Neural-network predictions for real and hypothetical materials

We ran ML-r2SCAN+rVV10 on the (40-1) surface of K3BiTe4 in C2/m and found that its surface energy is 0.28 J/m2.

We ran ML-GGA-PBEsol on a (10-12)-oriented Hf7N surface in P6_3/mmc and found that its surface energy is 2.17 J/m2.

When a (113)-oriented Mg2Pd8P surface in P4/mmm is calculated with ML-r²SCAN, the surface energy is 1.48 J/m2.

We ran ML-r²SCAN on a (210)-oriented ScZr12 surface in Fm-3m and found that its surface energy is 1.81 J/m2.

We ran ML-r²SCAN on a (131)-oriented La3Ag2Au3 surface in Cmcm and found that its surface energy is 0.86 J/m2.

When a (152)-oriented Co6Ir42B surface in Cm is calculated with ML-r²SCAN, the surface energy is 2.67 J/m2.

When a (10-10)-oriented Mo4As3H surface in P6_3/mmc is calculated with ML-GGA-PBEsol, the surface energy is 1.84 J/m2.

When the (0001) surface of Hf3WFe8 in P3m1 is calculated with ML-r²SCAN, the surface energy is 2.64 J/m2.

When a (100)-oriented HfSe surface in I4_1md is calculated with ML-r2SCAN+rVV10, the surface energy is 1.79 J/m2.

When a (110)-oriented MnIr2 surface in Cm is calculated with ML-r²SCAN, the surface energy is 2.56 J/m2.

We ran ML-r²SCAN on a (010)-oriented tantalum oxyphosphate surface in P2_12_12_1 and found that its surface energy is 1.17 J/m2.

When a (010)-oriented Bi2Te2S surface in Pnma is calculated with ML-r2SCAN+rVV10, the surface energy is 0.31 J/m2.